Estimated by a model fitted to DFT

An interstitial Cr atom immediately neighbouring substitutional In on the Si site in beta-Si3N4 [P63/m] was studied in ML-HSE06, where its binding energy for all-neutral constituents equals 4.02 eV.
Within ML-estimated HSE06, the Sn_Al substitutional defect as a nearest neighbour of an interstitial N atom in α-Al2O3 is found to have a binding energy (positive if they attract) (between neutral defects) of 3.18 eV.
The Cl_Ge-H_i complex in α-Ge was studied in ML-estimated HSE06, where its reaction energy gain for Cl_Ge(+1) + H_i(+1) → Cl_Ge–H_i(+2) equals 1.84 eV.
A nearest-neighbor pair of a Cu atom at an interstitial site and Ta on the W site in 2H-WS2 [P63/mmc] was studied in ML-predicted HSE06, where its binding energy for E_F pinned at the conduction band's bottom equals 0.35 eV.
The nearest-neighbour configuration of Si on the Al sublattice and Mn occupying one Al site in wurtzite AlN [P63mc] was studied in ML-predicted HSE06, where its energy released by the reaction Mn_Al(0) + Si_Al(+1) → Mn_Al–Si_Al(+1) equals 0.13 eV.
A single Na interstitial paired with one F atom in place of a host O atom at nearest-neighbour distance in alpha-quartz SiO2 was studied in ML-estimated HSE06, where its E_B (neutral) equals 4.2 eV.
Ge at a site normally held by Si in the first coordination shell of Ge on the C sublattice in 3C-SiC [F-43m] was studied in ML-estimated HSE06, where its binding energy of the +1 complex equals -0.05 eV.
S substituting for O beside a B_Ga substitution in β-Ga2O3 was studied in ML-estimated HSE06, where its binding energy (positive if they attract) (B_Ga(0) + S_O(+2) → B_Ga–S_O(+2)) equals 1.08 eV.
Within ML-estimated HSE06, the In_Zr-W_Zr pair in baddeleyite (ZrO2) is found to have a binding energy (Fermi level at the host's own trapped hole's level) of 0.01 eV.
A nearest-neighbor pair of zinc substituting for zirconium and lanthanum at a zirconium site in Hf0.5Zr0.5O2 in hafnia's polar orthorhombic form, with Hf and Zr in alternate (001) planes was studied in ML-HSE06, where its binding energy for E_F pinned at mid-gap equals -0.03 eV.
Gallium on the zinc site next to zirconium at a zinc site in InGaZnO4 [P2/m] (an ordered alloy) was studied in ML-predicted HSE06, where its Fermi-level-dependent binding energy at the valence band's top equals -0.61 eV.
Be substituting for Ge adjacent to one Ba atom in place of a host Ge atom in quartz-type GeO2 was studied in ML-HSE06, where its pair binding energy (Ba_Ge(+1) + Be_Ge(0) → Ba_Ge–Be_Ge(+1)) equals 3.16 eV.
Within ML-HSE06, Al on Hf's site next to interstitial Co in HfO2 [Pca21] is found to have a fixed-charge binding energy (q = +3) of 1.04 eV.
Within ML-HSE06, a complex of Sn substituting for La and W in place of one La atom in rhombohedral LaAlO3 is found to have a binding energy (positive if they attract) (Fermi level at the conduction band's bottom) of 0.35 eV.
Within estimated HSE06, the Sb_Zn-Te_O complex in wurtzite ZnO is found to have a binding energy (positive if they attract) (between neutral defects) of 0.25 eV.
Within ML-estimated HSE06, K at an interstitial site adjacent to the Cu_i defect in zinc-blende GaAs [F-43m] is found to have a binding energy (positive if they attract) (Cu_i(-1) + K_i(+1) → Cu_i–K_i(0)) of 0.59 eV.
Within ML-predicted HSE06, substitutional As on the Si site adjacent to a single As atom replacing Ge in zinc-blende SiGe (an ordered alloy) is found to have a complex binding energy, As_Ge(+1) + As_Si(+1) → As_Ge–As_Si(+2) of -0.57 eV.
Within estimated HSE06, a Se_As substitution next to a Fe atom at an interstitial site in zinc-blende AlAs is found to have a binding energy (positive if they attract) (Se_As(+1) + Fe_i(0) → Se_As–Fe_i(+1)) of 0.11 eV.
A complex of barium in place of one scandium atom and phosphorus in place of one scandium atom in bixbyite Sc2O3 was studied in estimated HSE06, where its energy lowering upon pairing, Ba_Sc(-1) + P_Sc(0) → Ba_Sc–P_Sc(-1) equals 0.65 eV.
Within estimated HSE06, the Si_Y-Li_i complex in cubic Y2O3 is found to have a pair binding energy (Si_Y(-1) + Li_i(+1) → Si_Y–Li_i(0)) of 0.99 eV.
C on O's site next to interstitial H in wurtzite BeO was studied in ML-HSE06, where its binding energy of the neutral pair equals 5.61 eV.
Within ML-HSE06, the first-neighbour pair formed by the W-on-Cu substitution and the Sc_Cu substitutional defect in cuprite (Cu2O) is found to have a binding energy (positive if they attract) (Sc_Cu(+1) + W_Cu(+1) → Sc_Cu–W_Cu(+2)) of -0.15 eV.
Pt on C's site next to vanadium (V, which isn't a vacancy) on C's site in C [Fd-3m] was studied in estimated HSE06, where its E_bind (positive means attraction) for Fermi level in the middle of the gap equals 2.79 eV.
Within ML-estimated HSE06, a single Al atom replacing Zn immediately neighbouring an interstitial Cl atom in zinc-blende ZnTe is found to have an energy released by the reaction Al_Zn(+1) + Cl_i(+1) → Al_Zn–Cl_i(+2) of -0.11 eV.